Approximate values from a learned model for known or invented materials (not calculations)

Calculations on BP(110) on a ZnSe(110) substrate with ML-r2SCAN+rVV10 with HSE06 band edges yield a band offset VBM(BP) − VBM(ZnSe) of 0.91 eV. Calculations on LiGa(111) on CdGeAs2(110) with ML-r2SCAN+rVV10 with HSE06 band edges (remark: this method failed a lab check) yield an n-SBH of -0.01 eV. Calculations on monolayer WSSe (Se side down) contacted by Al(110) with ML-r2SCAN+rVV10 yield an ideal work of separation (unrelaxed) of 0.48 J/m². With ML-r2SCAN+rVV10, we obtain for TlLuP2S6 [P2_1] a G of 15.4 GPa.